Approximate values: calculated results with some random noise added.

The approximate r2SCAN+rVV10 with HSE06 band edges number for the conduction band discontinuity ΔEc (positive if higher in MgSiN2) of the MgSiN2 (010)/CaSb2O6 (10-12) heterojunction is about 3.2 eV.
The short answer is that the approximate r2SCAN+rVV10 with HSE06 band edges conduction band discontinuity ΔEc (positive if higher in CdTe) for F-43m CdTe(110) on C2/c ZrMo2O8(001) is 0.02 eV.
The conduction band discontinuity ΔEc (positive if higher in Si2N2O) for Cmc21 Si2N2O(110) on R-3c CaCO3(10-14), according to approximate r2SCAN+rVV10 with HSE06 band edges, is about 0.75 eV.
Modelling the PrScO3 (001)/TlF (001) heterojunction (remark: 4f levels left out) with approximate r2SCAN+rVV10 with HSE06 band edges, one finds that the conduction band discontinuity ΔEc (positive if higher in PrScO3) is about 2.5 eV.
The short answer is that the approximate r2SCAN+rVV10 with HSE06 band edges conduction band discontinuity ΔEc (positive if higher in ZnPdF6) for the ZnPdF6 (01-12)/YScO3 (110) heterojunction is -4.69 eV.
The table lists the approximate r2SCAN+rVV10 with HSE06 band edges conduction band discontinuity ΔEc (positive if higher in PbSe) for the PbSe (110)/Ba4Ta2O9 (0001) heterojunction as -2.59 eV.
For the In2Si2O7 (010)/Sb2Te2Se (0001) heterojunction, the approximate r2SCAN+rVV10 with HSE06 band edges conduction band discontinuity ΔEc (positive if higher in In2Si2O7) is about 2.3 eV.
Note that the approximate r2SCAN+rVV10 with HSE06 band edges conduction band discontinuity ΔEc (positive if higher in Ba3As2O8) for R-3m Ba3As2O8(0001) on I-42d SiO2(101) is 5.21 eV.
Estimated conduction band discontinuity ΔEc (positive if higher in Al5C3N) for the Al5C3N (0001)/TiS2 (0001) heterojunction (approximate r2SCAN+rVV10 with HSE06 band edges): 1.19 eV.
